Rough figures, taken from calculations and perturbed at random.

What does approximate HSE06 give for the transfer energy from bulk Si to bulk Si0.75Ge0.25 of the Si0.75Ge0.25/Si(110) heterojunction with Pb on an interfacial Ge or Si site (1.19 x 10^14 cm^-2) (remark: the alloy is an ordered stand-in)? about 0.0 eV.
The short answer is that the approximate r2SCAN with hybrid band edges valence band offset of the semiconductor with respect to the insulator for a GaN channel with an a-Ti0.9Sn0.1O1.71N0.19 dielectric (remark: a learned potential made the glass) is 0.2 eV.
In the case of Ru migration by the interstitial mechanism in LaAlO3 (R-3c, rhombohedral, charge +1, unpaired electrons: 1), the migration barrier for 3D diffusion from approximate HSE06 is about 2.41 eV.
Density functional theory with approximate HSE06 puts the E_bind (energy cost of separating the pair) for neutral defects for Ge on Ga's site next to interstitial N in wurtzite GaN (P63mc) at about 1.4 eV.
The predicted ΔΦBn for In replacing Si in atomic layer 4 of the interface between amorphous Ti0.50(Si,Ge)0.50 and Si0.5Ge0.5 (site 1, coordinated to 2 Ge and 2 Si, wide sample 7), using approximate r2SCAN (VASP, relaxed), is about 0.3 eV.
Evaluating the valence band offset of the film with respect to the substrate for an AgInSe2(110) (I-42d)/TiCoSb(110) (F-43m) stack with approximate r2SCAN+rVV10 with HSE06 band edges gives -0.2 eV.
With approximate r²SCAN, the (0/1+) charge transition level above the VBM for the arsenic–arsenic complex (As_Ge–As_Ge) in diamond-cubic germanium is about 0.3 eV.
The migration barrier for 3D diffusion that approximate r²SCAN assigns to vacancy-assisted diffusion of substitutional germanium on nickel sites in fcc nickel is about 1.38 eV.
The table lists the approximate r2SCAN+rVV10 with HSE06 band edges valence band offset of the bottom layer with respect to the top layer for PbO on SrFI (remark: this method failed a lab check: barrier for holes) as -1.69 eV.
With approximate r²SCAN, the lowest energy found at a separation of 4.91 Å relative to the nearest-neighbor pair (charge state 0) for the strontium–vacancy complex (Sr_Zr–V_O) in monoclinic zirconium oxide (P2_1/c, #14) is 1.1 eV.
Estimated work per unit area to separate the interface without relaxation for crystalline Pd3Mo on amorphous HfO2 (remark: a learned potential made the glass) (approximate r²SCAN): 1.97 J m⁻².
Using approximate r2SCAN (VASP, relaxed), we find that the ΔΦBn for tin incorporated in the film on the silicon site surrounded by 1 titanium and 3 silicon atoms (site 1) in sample 10 of silicon contacted with amorphous Ti0.50Si0.50 is about 0.02 eV.
